Approximate values from a learned model for real and hypothetical materials.

ML-r2SCAN+rVV10 with HSE06 band edges run on monolayer WSi2N4 on a TaN(100) electrode (remark: this method failed a lab check) finished: electron injection barrier = 0.09 eV